Predictions of a model fitted to DFT for possibly hypothetical materials (not calculations)

[ML-r2SCAN] rhombohedral Sr6CdHfB6O18 (R-3, #148): atomization energy per atom with SOC = 6.35 eV per atom
[ML-r²SCAN+U shifted to the HSE06 gap] rhombohedral GaCo2Fe3Mo6O24 (R3, #146): refractive index at 589 nm = 2.28
[ML-r2SCAN] triclinic HfSrLi2H8 (P-1, #2): estimated electronic band gap Eg with SOC included = 2.72 eV
[ML-r2SCAN] orthorhombic BaMn2O8W (Pnma, #62): hole DOS mass mdh = 5.9 m_0
[ML-r2SCAN] trigonal Rh7PtSn2Al7Mg8 (P-3m1, #164): tensile modulus = 141 GPa
[ML-r2SCAN] monoclinic Fe2SiSn2Ru (P2_1, #4): transport spin polarization Pt = 37 %
[ML-r2SCAN] tetragonal AuPd2La3 (P4/mmm, #123): lightness in the CIE L*a*b* color space = 77.5
[ML-r2SCAN] orthorhombic TaLi3O4 (Pmn2_1, #31): longitudinal piezoelectric g constant maximised over direction = 334 mV m/N